Q: What does ML-r2SCAN+rVV10 give for cubic BaSnO₃(100) covered by rhombohedral BaTiF₆(112̄0)?
A: The minimum atom–atom distance between film and substrate is 2.1 Å.

Q: What does ML-r2SCAN+rVV10 give for orthorhombic YGe(111) covered by cubic CsBr(110)?
A: The minimum atom–atom distance between film and substrate is 2.9 Å.

Task: estimate the ML-r2SCAN+rVV10 result for Pm-3m PrHg(110) on P63/mcm Y5Ge3(0001).
Answer: minimum atom–atom distance between film and substrate 2.9 Å

Task: estimate the ML-r2SCAN+rVV10 result for tetragonal WO₃(001) covered by tetragonal NbO₂(100).
Answer: minimum atom–atom distance between film and substrate 2.0 Å

Q: What does ML-r2SCAN+rVV10 give for orthorhombic Ru₅Si₃(100) covered by CuAu-I-type MnPt(110)?
A: The minimum atom–atom distance between film and substrate is 2.4 Å.

Task: estimate the ML-r2SCAN+rVV10 result for tetragonal CuInS₂(101) covered by cubic CdS(110), fit 2.
Answer: minimum atom–atom distance between film and substrate 2.4 Å

Q: What does ML-r2SCAN+rVV10 give for cubic Cu₃Au(100) covered by cubic CaTe(100)?
A: The minimum atom–atom distance between film and substrate is 2.7 Å.

Task: estimate the ML-r2SCAN+rVV10 result for trigonal CaMg₂N₂(0001) covered by hexagonal TaSi₂(101̄1).
Answer: minimum atom–atom distance between film and substrate 1.8 Å

Q: What does ML-r2SCAN+rVV10 give for Pnma TlAgTe(001) on F-43m InP(100), fit 4?
A: The minimum atom–atom distance between film and substrate is 2.5 Å.

Task: estimate the ML-r2SCAN+rVV10 result for fcc Cu(100) covered by tetragonal MoSi₂(001), fit 3.
Answer: minimum atom–atom distance between film and substrate 2.2 Å

Task: estimate the ML-r2SCAN+rVV10 result for cubic Si(111) covered by cubic HfC(100).
Answer: minimum atom–atom distance between film and substrate 1.9 Å

Q: What does ML-r2SCAN+rVV10 give for orthorhombic Sb₂S₃(100) covered by tetragonal CaO₂(001)?
A: The minimum atom–atom distance between film and substrate is 2.7 Å.